crystal  functional  remark  result
glassy Si₂₅.₇Sr₈.₇Ti₁.₈O₆₃.₈  ML-r2SCAN  a learned potential made the glass  estimated electronic band gap taking tail states into account 3.5 eV
amorphous Si85La15 oxide  ML-r2SCAN  a learned potential made the glass  estimated electronic band gap taking tail states into account 4.6 eV
amorphous Ge13Mg7Se80  ML-r2SCAN+D3  a learned potential made the glass  estimated Eg excluding tail states 1.7 eV
melt-quenched amorphous silicon strontium yttrium oxide (Si0.69Sr0.22Y0.09O1.735)  ML-r2SCAN  a learned potential made the glass  estimated electronic band gap taking tail states into account 4.5 eV
amorphous Mg67Si22Ti11 oxide  ML-HSE06  a learned potential made the glass  estimated electronic band gap taking tail states into account 4.7 eV
melt-quenched amorphous silicon aluminum titanium oxide (Si0.67Al0.28Ti0.05O1.86)  ML-r2SCAN  a learned potential made the glass  estimated electronic band gap taking tail states into account 3.4 eV
melt-quenched amorphous gallium tantalum oxide (Ga0.64Ta0.36O1.86)  ML-r2SCAN  a learned potential made the glass  estimated electronic band gap taking tail states into account 3.7 eV
amorphous Al62Si20Sc18 oxide  ML-r2SCAN  a learned potential made the glass  estimated electronic band gap taking tail states into account 4.3 eV
amorphous As40Si8Ge4S48  ML-r2SCAN+D3  a learned potential made the glass  estimated Eg excluding tail states 2.0 eV
melt-quenched amorphous YSiTaON (16.2 at.% Y, 11.4 at.% Si, 9.2 at.% Ta, 49.3 at.% O and 13.9 at.% N)  ML-HSE06  a learned potential made the glass  estimated electronic band gap taking tail states into account 4.0 eV
amorphous Al46As38Sc16 oxide  ML-HSE06  a learned potential made the glass  estimated electronic band gap taking tail states into account 5.0 eV
melt-quenched amorphous tantalum silicon aluminum oxide (Ta0.42Si0.4Al0.18O2.12)  ML-r2SCAN  a learned potential made the glass  estimated electronic band gap taking tail states into account 3.8 eV